Estimated by a model fitted to DFT

Compound; Symmetry; Case; Theory; Result
4H-SiC; P63mc; 1NN complex of Ru occupying one C site with interstitial N; ML-predicted HSE06; binding energy (positive if they attract) (Ru_C(+1) + N_i(0) → Ru_C–N_i(+1)) 2.13 eV
wurtzite AlN; -; complex of Sn at an Al site and a H_i interstitial; surrogate HSE06; binding energy of the -2 complex -0.09 eV
wurtzite GaN; -; Br_N-Be_i complex; ML-HSE06; complex binding energy with E_F at the valence band's top -1.63 eV
low quartz (SiO2); -; substitutional P on the O sublattice paired with P on the Si site; surrogate HSE06; binding energy (positive if they attract) (P_O(-1) + P_Si(+1) → P_O–P_Si(0)) 2.56 eV
α-Al2O3; -; Fe_Al substitutional defect paired with substitutional Si on the Al site at nearest-neighbour distance; ML-HSE06; binding energy (positive if they attract) (Fe_Al(-1) + Si_Al(-1) → Fe_Al–Si_Al(-2)) 0.58 eV
HfZrO4; Pc; K on Hf's site next to Ti on Zr's site, an ordered alloy; ML-HSE06; binding energy (positive if they attract) (K_Hf(-1) + Ti_Zr(0) → K_Hf–Ti_Zr(-1)) 0.79 eV
polar orthorhombic HfO2; -; nearest-neighbor pair of yttrium on the hafnium site and rhenium at a hafnium site; ML-predicted HSE06; stabilization energy of the pair in Re_Hf(-5) + Y_Hf(-1) → Re_Hf–Y_Hf(-6) -0.46 eV
zinc-blende GaAs; F-43m; complex of one Se atom in place of a host As atom and the As monovacancy at nearest-neighbour separation; ML-estimated HSE06; binding energy with pair and constituents neutral 1.3 eV
β-Ga2O3; C2/m; complex of a Na_Ga substitution and Sr on the Ga site; ML-HSE06; neutral binding energy 1.19 eV